Machine-learning estimates, not calculations

compound  functional  interface separation energy [J/m^2]
I4/mmm TiGa3(001) on Fddd TiSi2(111)  surrogate r²SCAN+rVV10  2.52